Machine-learning estimates, not calculations

{"formula": "MgTe2(100)/SrSiO3(11-1) interface", "xc": "ML-r2SCAN+rVV10", "interface separation energy [J m⁻²]": 0.5}
{"formula": "SrSn(010)/RbO(011) interface", "xc": "ML-r2SCAN+rVV10", "remark": "this method failed a lab check: work of separation", "interface separation energy [J m⁻²]": 0.29}
{"formula": "Cd(10-10)/HgCdO2(100) interface", "xc": "ML-r2SCAN+rVV10", "remark": "this method failed a lab check: work of separation", "interface separation energy [J m⁻²]": 0.88}
{"formula": "ScSe(100)/BaHCl(101) interface", "xc": "ML-r2SCAN+rVV10", "remark": "this method failed a lab check: work of separation", "interface separation energy [J m⁻²]": 0.59}
{"formula": "ZnP2(001)/Cu2ZnSnSe4(100) interface", "xc": "ML-r2SCAN+rVV10", "interface separation energy [J m⁻²]": 0.82}
{"formula": "P4/mbm YB4(110) on Pmn21 Cu2ZnSiS4(110)", "xc": "ML-r2SCAN+rVV10", "remark": "this method failed a lab check: work of separation", "interface separation energy [J m⁻²]": 1.66}
{"formula": "BaAg5(11-21)/Ti2O3(11-20) interface", "xc": "ML-r2SCAN+rVV10", "interface separation energy [J m⁻²]": 0.94}
{"formula": "Cs2GeF6(110)/PbF4(001) interface", "xc": "ML-r2SCAN+rVV10", "interface separation energy [J m⁻²]": 0.26}